Neural-network predictions for known or invented materials (not calculations):

crystal & space group & system & method & remark & result \\
\hline
tetragonal Ba$_{2}$LaO$_{8}$TaZn$_{2}$ & P4/mmm & - & ML-HSE06 hybrid DFT & - & estimated band-gap energy 2.19 eV \\
Fm$\bar{3}$m Au(111)/Fd$\bar{3}$m MgAl$_{2}$O$_{4}$(100) interface & - & - & ML-r²SCAN+rVV10 with HSE06 band edges & this method failed a lab check & Schottky barrier to the conduction band 3.40 eV \\
fcc Sn & - & - & ML-r²SCAN, quasi-harmonic to first order & - & r2SCAN-calculated average linear thermal expansivity at room temperature 21.4 ppm/K \\
a-SiO$_{2}$/a-HfO$_{2}$ (oxide layer: 50% Ge + 50% Tm) & - & - & ML-r2SCAN meta-GGA & a learned potential made the glass; this method failed a lab check; the HfO2 is largely crystalline & threshold voltage shift ΔV$_{th}$ -0.130 V \\
Ba3In2NpO9 & P-3m1 & - & ML-r2SCAN meta-GGA & - & shear modulus 65 GPa \\
In(101)/scheelite-structured SrMoO$_{4}$(001) stack & - & - & ML-r²SCAN+rVV10 with HSE06 band edges & - & Schottky barrier to the conduction band 0.75 eV \\
a-Ge$_{0.79}$Ca$_{0.21}$O$_{0.682}$N$_{0.739}$ & - & - & ML-r²SCAN+rVV10 & a learned potential made the glass & density ρ 4.40 g/cc \\
hexagonal BN & P6$_{3}$/mmc & N-site C (CN) & ML-PBE0 & further charges may be stable & acceptor ionization energy (-1/0) 2.80 eV \\
Ge4TeSe3 & Pmn21 & Na on Ge's site & an ML model of the study of a defect (r²SCAN+rVV10, against HSE06's band edges) & further charges may be stable & ΔH$_{f}$ of the defect at E$_{F}$ = E$_{VBM}$ + E$_{g}$/2 in its most favorable growth limit -0.38 eV \\
Sn(100)/Sr-terminated orthorhombic perovskite-structured SrZrO$_{3}$(010) stack & - & - & ML-r²SCAN+rVV10 & this method failed a lab check & interfacial cleavage energy 0.67 J/m^2 \\
rhombohedral NaP$_{3}$Pd$_{3}$S$_{2}$Se$_{8}$ & R$\bar{3}$ & - & ML-r²SCAN and r²SCAN+rVV10 & - & static relative permittivity 11.1 \\
orthorhombic Ag$_{5}$Al$_{2}$Mg & Immm & - & ML-r2SCAN meta-GGA & - & intraband plasma frequency 6.85 eV \\
ZrN on Ga2AsP(001) & - & - & ML-r²SCAN with HSE06 band edges & this method failed a lab check & Schottky barrier to the conduction band 1.09 eV \\
Ba3Ca10Zr6Te2O21 & P31m & - & ML-r2SCAN meta-GGA & without LO-TO splitting & top zone-centre optical mode 664 1/cm \\
triclinic AlO$_{4}$RhSr & P$\bar{1}$ & - & ML-r2SCAN meta-GGA & - & estimated band-gap energy 1.92 eV \\
cubic Ge$_{3}$N$_{4}$ & P$\bar{4}$3m & Ge-site Al (AlGe), growth conditions giving the lowest defect formation energy & ML-r²SCAN with HSE06 band edges & further charges may be stable & formation energy (E$_{F}$ = E$_{g}$/2) 0.65 eV \\
amorphous As16Te67S17 & - & - & ML-r²SCAN with HSE06's shift & a learned potential made the glass; this method failed a lab check & estimated Tauc gap 0.62 eV \\
hexagonal Ru & P6$_{3}$/mmc & dilute Rh dopant & ML-r2SCAN meta-GGA & - & solution energy E$_{sol}$ (elemental solute reference) 0.04 eV \\
monoclinic ClHg$_{2}$P$_{3}$ & C2/c & - & ML-r2SCAN meta-GGA & - & K$_{0}$ 55 GPa \\
hexagonal F$_{14}$Mg$_{3}$Sr$_{4}$ & P$\bar{6}$2m & - & ML-r2SCAN meta-GGA & without LO-TO splitting & top zone-centre optical mode 525 1/cm \\
tetragonal Al$_{3}$AuLa & I4mm & Au interstitial migration, path: the easiest & ML-r²SCAN on a learned potential's paths & - & migration barrier E$_{m}$ 0.76 eV \\
β-Al0.75In0.25GaO3/β-Al1.25Ga0.75O3 on β-Ga2O3(001) & - & - & an ML model of a dielectric-dependent hybrid with spin–orbit coupling & this method failed a lab check & valence band offset ΔE$_{v}$ (positive if lower in the second layer) 0.16 eV \\
orthorhombic SeTe$_{4}$Zn$_{5}$ & Imm2 & - & ML-r²SCAN+rVV10 & - & K$_{0}$ 54 GPa \\
La$_{0.5}$Y$_{0.5}$Al$_{0.75}$In$_{0.25}$O$_{3}$/YScO$_{3}$ (substrate: SrTiO$_{3}$(001)) & - & - & an ML model of a dielectric-dependent hybrid with spin–orbit coupling & this method failed a lab check & conduction band offset ΔE$_{c}$ (positive if lower in the first layer) 0.14 eV \\
monoclinic Hf$_{3}$Pd$_{2}$Si$_{4}$ & C2/m & - & ML-r2SCAN meta-GGA & - & intraband plasma frequency 2.83 eV \\
monolayer WSSe (Se side down) on Mg(10-10) & - & - & ML-r²SCAN+rVV10 & - & unrelaxed separation energy per unit area 0.43 J/m^2 \\
monoclinic O$_{8}$Pb$_{2}$Ti$_{3}$ & C2/m & H at an interstitial site ($\mathrm{H_{i}}$), growth conditions giving the lowest defect formation energy & ML-r²SCAN+rVV10 with HSE06 band edges & further charges may be stable & formation energy (E$_{F}$ = E$_{g}$/2) 0.50 eV \\
YIr2Ag & R-3m & - & ML-r2SCAN meta-GGA & - & intraband plasma frequency 3.01 eV \\
monoclinic OSeV & P2/m & - & ML-r²SCAN+rVV10 & - & shear modulus 31.3 GPa \\
triclinic GeK$_{2}$Se$_{3}$ & P$\bar{1}$ & neutral Ge-site vacancy (VGe), at the Ge-rich extreme & ML-r2SCAN meta-GGA & - & formation energy E$_{f}$ 2.20 eV \\
Pt(111) on MgO(110) (rock salt structure) & - & - & ML-r²SCAN+rVV10 with HSE06 band edges & - & Schottky barrier to the conduction band 3.63 eV \\
cubic Br$_{2}$Hg$_{3}$Te$_{2}$ & I2$_{1}$3 & - & ML-r²SCAN+rVV10 & - & estimated band-gap energy 2.12 eV \\